Wherever a method is named below, the value is a machine-learned estimate of what it would give, not a calculation or measurement. Some random noise has been added.

For the interface segregation energy (lowest-energy interface site minus semiconductor bulk site) of Ta (bcc) on Si(110) with the Ag_i defect at the interface (remark: an idealized interface), ML-estimated DFT (r2SCAN) yields about -2.40 eV.
The ML-estimated DFT (r2SCAN) result for the bulk-to-interface segregation energy of a single F interstitial at the Si(100) face beneath a layer of NiGe (remark: an idealized interface) is -1.4 eV.
Result for the Al/Si(111) interface with Bi occupying one Si site (remark: an idealized interface), ML-estimated DFT (r2SCAN) level, segregation energy (negative when the best interface site is more stable than a site inside the semiconductor): about -0.64 eV.
For a pair made of Y at a substitutional site and interstitial Al (Y_Si–Al_i) in diamond cubic silicon (Fd-3m), ML-estimated hybrid DFT (HSE06) gives the E_b (neutral defects, energy released on pairing) as about 2.8 eV.
For NbSi₂ on Ge(110) with As occupying one Ge site at the interface (remark: an idealized interface), ML-estimated DFT (r2SCAN) gives the bulk-to-interface segregation energy as -1.90 eV.
Using ML-estimated hybrid DFT (HSE06), we find that the binding energy of the complex for neutral defects (energy released on pairing) for a vacancy of La next to Mo on Al's site in rhombohedral LaAlO3 (R-3c) is 2.1 eV.
The ML-estimated DFT (r2SCAN) data give the work of separation (relaxed separated slabs minus the joined interface, per unit area, with the impurity on its preferred side) for a layer of CuPd(110) on a substrate of PbF₂(111) with S at 12.5 atoms per nm² sandwiched between them (remark: not checked against measurements) as 0.00 J/m^2.
For the Sb(0001)/Sc₂O₃(110) interface after the addition of 2.9e14 Cl atoms per square centimetre (remark: this method failed a lab check: a work of adhesion's change between two substrates), we find the ML-estimated r2SCAN+rVV10 relaxed work of separation to be 0.48 J/m^2.
We consider a single In atom replacing Si in the interfacial region of Hf₀.₉Si₀.₁O₁.₄₅N₀.₃₆/SiGe(100) (remark: an idealized interface; a learned potential made the glass), for which the ML-estimated DFT (r2SCAN) interface segregation energy (lowest-energy interface site minus semiconductor bulk site) is 0.0 eV.
